At the ML-r2SCAN, quasi-harmonic to first order level, AcNiAl2 (space group Cmcm) shows an average linear CTE at room temperature (r2SCAN) of 10.9 ppm/°C.
At the ML-r2SCAN+rVV10 level, U$_2$Al$_5$Ga$_5$Co$_2$ (space group P$\bar{1}$) shows a mean linear CTE at room temperature of 12.1 ppm/°C.
According to ML-r2SCAN, quasi-harmonic to first order, ZnCu$_2$Si (space group P2$_1$/c) has an average linear CTE at room temperature (r2SCAN) of 18.3 ppm/°C.
At the ML-r2SCAN, quasi-harmonic to first order level, TiVInC (space group Amm2) shows an average linear CTE at room temperature (r2SCAN) of 8.4 ppm/°C.
At the ML-r2SCAN, quasi-harmonic to first order level, Hf3ZrNb2In2 (space group Pmmm) shows an average linear CTE at room temperature (r2SCAN) of 7.9 ppm/°C.
At the ML-r2SCAN, quasi-harmonic to first order level, MnCo$_2$B$_4$ (space group Immm) shows an average linear CTE at room temperature (r2SCAN) of 7.8 ppm/°C.
At the ML-r2SCAN, quasi-harmonic to first order level, Y$_2$TlSbW$_2$O$_{11}$ (space group P2) shows an average linear CTE at room temperature (r2SCAN) of 7.5 ppm/°C.
At the ML-DFT-r2SCAN level, MnUSe$_3$ (space group Cmcm) shows a mean linear CTE at room temperature of 14.1 ppm/°C.
At the ML-r2SCAN, quasi-harmonic to first order level, Fe$_3$As (space group Pmmn) shows an average linear CTE at room temperature (r2SCAN) of 16.9 ppm/°C.
At the ML-r2SCAN, quasi-harmonic to first order level, Al$_4$CdP$_2$SeS$_2$ (space group C2) shows an average linear CTE at room temperature (r2SCAN) of 5.3 ppm/°C.
At the ML-DFT-r2SCAN level, Cs$_6$Cr$_5$Si$_6$ (space group P$\bar{3}$) shows a mean linear CTE at room temperature of 22.8 ppm/°C.
At the ML-r2SCAN, quasi-harmonic to first order level, VNi (space group P4/nmm) shows an average linear CTE at room temperature (r2SCAN) of 8.9 ppm/°C.
According to ML-r2SCAN, quasi-harmonic to first order, In2Co2NiGeB (space group P4/mmm) has an average linear CTE at room temperature (r2SCAN) of 13.8 ppm/°C.
At the ML-DFT-r2SCAN level, Zr$_3$NbSe$_8$ (space group R$\bar{3}$m) shows a mean linear CTE at room temperature of 14.9 ppm/°C.
At the ML-r2SCAN, quasi-harmonic to first order level, Li$_2$MgGe (space group P$\bar{4}$3m) shows an average linear CTE at room temperature (r2SCAN) of 27.5 ppm/°C.
At the ML-r2SCAN, quasi-harmonic to first order level, Y$_5$AgS$_8$ (space group I$\bar{4}$) shows an average linear CTE at room temperature (r2SCAN) of 15.0 ppm/°C.
At the ML-r2SCAN, quasi-harmonic to first order level, Ce$_5$Sn$_3$ (space group I4/mcm) shows an average linear CTE at room temperature (r2SCAN) of 12.3 ppm/°C.
According to ML-DFT-r2SCAN, digallium trisulfide (space group P1) has a mean linear CTE at room temperature of 9.4 ppm/°C.
According to ML-r2SCAN, quasi-harmonic to first order, SrTiSi$_{26}$B$_8$ (space group P4/nmm) has an average linear CTE at room temperature (r2SCAN) of 5.0 ppm/°C.
According to ML-r2SCAN, quasi-harmonic to first order, GaAsO4 (space group C2/m) has an average linear CTE at room temperature (r2SCAN) of 6.0 ppm/°C.
At the ML-r2SCAN, quasi-harmonic to first order level, MgCr$_3$Si$_2$ (space group P6$_3$/mmc) shows an average linear CTE at room temperature (r2SCAN) of 13.9 ppm/°C.
According to ML-r2SCAN, quasi-harmonic to first order, LaFeGe$_2$ (space group P2$_1$/m) has an average linear CTE at room temperature (r2SCAN) of 12.6 ppm/°C.
At the ML-r2SCAN, quasi-harmonic to first order level, ZrTi2C (space group I4/mmm) shows an average linear CTE at room temperature (r2SCAN) of 5.9 ppm/°C.
At the ML-r2SCAN, quasi-harmonic to first order level, HoMg$_2$Tl$_2$GaPt$_6$ (space group P$\bar{1}$) shows an average linear CTE at room temperature (r2SCAN) of 12.9 ppm/°C.